Estimates only: a machine-learned model predicted what each named method would give, and no value below is a calculation or measurement. Some random noise has been added.

The ML-estimated HSE06 neutral binding energy (referenced to the two isolated neutral defects, positive if pairing is favoured) for Mg occupying one Si site adjacent to a single Li interstitial in Si (Fd-3m) is about 1.3 eV.
With ML-estimated r2SCAN, the interfacial work of separation (both surfaces relaxed, impurity retained by the one that binds it more strongly) for α-cristobalite-type SiO2(101) coated with Pt(001), with O impurities at 6.5e14 cm⁻² at the boundary (remark: not checked against measurements) is 0.2 J/m².
This section concerns an extra B atom between lattice sites at the Si(001) face beneath a layer of Ti2In5 (remark: an idealized interface), whose interfacial dopant segregation energy in ML-estimated r2SCAN is -4.0 eV.
Method: ML-estimated r2SCAN; property: minimum segregation energy (interface minus semiconductor interior, at the most favourable site); structure: an interface between Os (hcp) and Si(110) containing an interstitial Li atom (remark: an idealized interface); value: -0.4 eV.
Based on ML-estimated r2SCAN, the segregation energy for one H atom in an interstitial position sitting between the Cr film and the Si(111) surface (remark: an idealized interface) is estimated at -1.03 eV.
When a film of Ti(0001) on BaO-ended cubic perovskite-type BaZrO3(001) with S at a coverage of 0.83 ML at the interface (remark: not checked against measurements) is treated with ML-estimated r2SCAN, the relaxed work of separation (impurity left on the energetically preferred surface) is about 0.83 J/m2.
When the V/Ge(001) interface with an interstitial Hf atom (remark: an idealized interface) is treated with ML-estimated r2SCAN, the segregation energy (energy change on moving the dopant from inside the semiconductor to its most stable interface site) is -3.21 eV.
The ML-estimated HSE06 functional places the pair binding energy (energy of the isolated neutral defects minus that of the neutral pair) for the Pd_Ce substitutional defect paired with the C interstitial at nearest-neighbour distance in CeO2 (Fm-3m) at 3.4 eV.
For a system consisting of an overlayer of Nb(110) on ZrO2(100) (polar orthorhombic hafnia structure) with 1.2e15 atoms/cm² of O at the buried interface (remark: this method failed a lab check: a work of adhesion's change between two substrates), the ML-estimated r2SCAN+rVV10 interfacial work of separation (both surfaces relaxed, impurity retained by the one that binds it more strongly) is about 1.4 J/m2.
For the binding energy (neutral pair relative to its separate neutral parts, positive if bound) for an extra Zr atom between lattice sites adjacent to one Ni atom in an interstitial position in zinc-blende GaSb, the ML-estimated HSE06 value is about 1.38 eV.
The ML-estimated r2SCAN functional places the minimum segregation energy (interface minus semiconductor interior, at the most favourable site) for an interface between BaSi6 and Si(001) containing one S atom in an interstitial position (remark: an idealized interface) at -5.50 eV.
The value we adopt for the ML-estimated HSE06 binding energy (cost of moving the two defects far apart, all species neutral) of Mg at a site normally held by Si paired with one Au atom in an interstitial position at nearest-neighbour distance in β-Si3N4 is 2.19 eV.
The predicted dopant segregation energy (positive if the dopant prefers the semiconductor interior to every interface site) for P substituting for Si at the interface of Gd (hcp) on Si(001) (remark: an idealized interface), using ML-estimated r2SCAN, is -1.5 eV.
The short answer is that the ML-estimated r2SCAN interface segregation energy (lowest-energy interface site minus semiconductor bulk site) for Sb substituting for Si placed at the Fe3Si-on-SiGe(110) interface (remark: an idealized interface) is about -1.8 eV.
The pair dissociation energy (energy needed to split the neutral pair into isolated neutral defects) obtained with ML-estimated HSE06 for the H_i defect paired with a single Ca atom replacing Ge at nearest-neighbour distance in germanium is 2.2 eV.
The predicted vacancy-dopant cluster binding energy (amount by which the neutral cluster lies below all its isolated neutral parts) for the vacancy-centred As3SeV cluster in Ge, using ML-estimated HSE06, is about 6.91 eV.
Evaluating the sequential binding energy (energy with which the preformed neutral cluster holds one further neutral interstitial) for B at an interstitial site held at the vacancy-centred Sn3V cluster in germanium with ML-estimated HSE06 gives 4.7 eV.
